Surrogate-model predictions for real and hypothetical materials (not simulated directly).

With ML-DFT (r2SCAN), we obtain for Mg8In2Ga (Immm, no. 71) a reflectivity (450 nm) of 80.9 %. Calculations on Ca6Cu10Ag8Pd4Au45 (I-4m2) with ML-DFT (r2SCAN) yield a reflectivity (450 nm) of 49.5 %. Calculations on ordered Ba1.5Ca4.5V3Cu (I4mm, no. 107) with ML-DFT (r2SCAN) yield a reflectivity (450 nm) of 51.4 %. With ML-DFT (r2SCAN), we obtain for RhIr4Mg5 (P4/mmm, no. 123) a reflectivity (450 nm) of 50.6 %. Calculations on Ra2Al3Cr6Cu (P-42m, no. 111) with ML-DFT (r2SCAN) yield a reflectivity (450 nm) of 46.7 %. Calculations on YRuRh2As4 (Pm, no. 6) with ML-DFT (r2SCAN) yield a reflectivity (450 nm) of 46.7 %. With ML-DFT (r2SCAN), we obtain for Pd2PtNi (Fmmm) a reflectivity (450 nm) of 66.4 %. With ML-r2SCAN+rVV10, we obtain for La2Hg2I (P-6m2) a reflectivity (450 nm) of 36.7 %. With ML-DFT (r2SCAN), we obtain for TbGa2Cu3Ag4 (P-3, no. 147) a reflectivity (450 nm) of 54.3 %. Calculations on MgAlV2Te8Pt8 (P4/mmm, no. 123) with ML-r2SCAN+rVV10 yield a reflectivity (450 nm) of 46.1 %. Calculations on ScCu2Mg9 (P4/mmm) with ML-DFT (r2SCAN) yield a reflectivity (450 nm) of 74.6 %. With ML-DFT (r2SCAN), we obtain for Sr2ZrCu (P4mm) a reflectivity (450 nm) of 47.6 %. With ML-DFT (r2SCAN), we obtain for Ti4ReMo3 (Pmmm, no. 47) a reflectivity (450 nm) of 52.5 %. With ML-DFT (r2SCAN), we obtain for VNbGeC (P-3m1, no. 164) a reflectivity (450 nm) of 46.7 %. With ML-DFT (r2SCAN), we obtain for LaScC2 (P2_1/m, no. 11) a reflectivity (450 nm) of 36.0 %. With ML-DFT (r2SCAN), we obtain for Al3Ag2Ge2Rh3 (P2_1/m, no. 11) a reflectivity (450 nm) of 46.8 %.